Sc4RuIn3 (space group P4/mmm) / ML-DFT (r2SCAN) / average interband ε₂ between 800 and 2500 nm: 30.1
orthorhombic MgAg4Al2 (space group Ama2) / ML-DFT (r2SCAN) / reflectivity for light of wavelength 550 nm: 66.9 %
orthorhombic BeTeO4 (space group Cmmm), temperature: 300 K / ML-DFT (r2SCAN) / percentage share of four-phonon interactions in the scattering of heat-conducting phonons: 4.56
monoclinic In3CoPt (space group C2/m) / ML-DFT (r2SCAN) / reflectivity for light of wavelength 550 nm: 56.6 %
orthorhombic BaSr2Ag4 (space group Immm) / ML-DFT (r2SCAN) / interband contribution to ε2 at 0.5 eV: 44.3
In0.25Ga0.75As/In0.875Al0.0625Ga0.0625P interface, pseudomorphic on In0.25Ga0.75As(001) / ML-HSE06+SOC / estimated bandgap of In0.25Ga0.75As: 0.88 eV
Sr3Ga2Si4 (space group C2/m) / ML-DFT (r2SCAN) / bulk modulus divided by modulus of rigidity: 1.35
tetragonal AgHg2InS4 (space group I-42m) / ML-DFT (r2SCAN) / DOS at the Fermi level: 0.0100 per eV per atom
tetragonal Ir8PdPt7Rh16 (space group P4/mmm) / ML-DFT (r2SCAN) / Fermi-level spin polarization: 1 %
monoclinic Eu3Si2As4 (space group P2_1/c) / ML-r2SCAN+rVV10 / mass density: 6.13 g/cm^3
orthorhombic La6Ga13SnIr4 (space group Cmcm) / ML-DFT (r2SCAN) / √⟨v_F²⟩: 3.28 ×10⁵ m/s
monoclinic Ni2Rh3S8 (space group C2/m) / ML-r2SCAN+U / DOS at the Fermi level: 0.381 per eV per atom